Rough figures, taken from calculations and perturbed at random

## monoclinic HfO2 in P21/c, Ti on Hf's site
approximate HSE06 hybrid DFT results
transition level above valence band (+1/0): 0.35 eV